Machine-learning estimates, not calculations

Task: estimate the ML-r2SCAN+rVV10 result for a HfSiS(001) (P4/nmm)/NbC(100) (Fm-3m) stack.
Answer: work of separation 0.7 J/m²

Q: What does ML-r2SCAN+rVV10 give for a W(110) (Im-3m)/Sr2NBr(10-14) (R-3m) stack (remark: this method failed a lab check: work of separation)?
A: The work of separation is 1.4 J/m².

Task: estimate the ML-r2SCAN+rVV10 result for a P2O5(100) (Pnma)/RbBr(100) (Fm-3m) stack.
Answer: work of separation 0.2 J/m²

Q: What does ML-r2SCAN+rVV10 give for a HfMo2(110) (Fd-3m)/Mo(110) (Im-3m) stack?
A: The work of separation is 5.1 J/m².